Formula & Method & Remark & Static relative permittivity \\
\hline
amorphous Zn$_{0.41}$In$_{0.3}$Ge$_{0.29}$O$_x$ & ML-r2SCAN & a learned potential made the glass & 13 \\
amorphous germanium hafnium oxide (Hf/(Ge+Hf) = 0.28) & ML-r2SCAN & a learned potential made the glass & 9 \\
amorphous Si-Mg-O-N (cation ratio Si:Mg = 93:7, N/(N+O) = 0.35) & ML-r2SCAN & a learned potential made the glass & 5.8 \\
amorphous AlHfSrO$_x$ (Al:Hf:Sr = 77:15:8) & ML-r2SCAN & a learned potential made the glass & 10 \\